ML estimates for possibly hypothetical materials (not calculations).

[ML-DFT (r2SCAN)] Ni2Si on InGaP2(001): interface energy = 1.2 J/m²
[ML-DFT (r2SCAN)] interface between CoSn2 and AlN(0001): interface energy = 1.8 J/m²